Estimates, from a fitted model

Columns: ML-estimated lattice thermal conductivity κ_L [W/(m K)]; ML-estimated bulk modulus B [GPa]; ML-estimated atomic volume [Å³]; ML-estimated coefficient of thermal conductivity [W/(m K)]; ML-estimated melting temperature [K]
Fe₀.₇₁Cr₀.₂₉Sb₂: 2.3 89 20.6 2.23 1108
Cd₀.₆₆Hg₀.₃₄Se: 1.1 52 28.3 1.35 1284
As1 S1 Sr1: 1.7 43.4 25.9 1.57 1431
Ta₀.₈₁Co₀.₉₇Ni₀.₀₃Sb (F4̄3m): 2.8 155 17.54 3.63 1640
Ti2GaAu: 6.5 143 16.43 15.1 1608
Al2 Cu1 Sc1 (P4/nmm): 8 95 16.32 52 1401
AlInSe3: 2.0 33.9 26.6 0.93 1190
MgCo2TiSb2: 3.5 108 17.74 10.5 1380
Bi6 Eu5 In2: 0.9 38.6 32.8 2.33 1105
FeAs2Se: 6.8 74 18.33 6.2 1117
Ba₀.₉₂Fe₃.₉₂Rh₀.₀₈Sb₁₂.₀₄: 1.8 90 23.0 1.85 1164
Co2 In1 Lu1: 7.2 113 16.77 15.8 1535
Nd₁.₃₁Ga₀.₆₉S₃: 1.6 74 22.2 1.48 1540
Ba₀.₉₂Zn₀.₀₄Fe₃.₉₆Sb₁₂.₀₄: 1.9 91 23.0 1.90 1160
K₀.₀₆₄Nb₀.₇₃₆CoSb: 3.5 135 17.91 4.70 1567
Bi3 Eu1 K3 Mg2: 1.1 22.8 34.7 1.66 1074